These calculated values have been blurred a little, so none is exact

At the approximate DFT-HSE06 level, Sb on Si's site next to Te on Si's site in diamond cubic Si (Fd-3m) shows a transition level above valence band (+1/0) of 0.89 eV.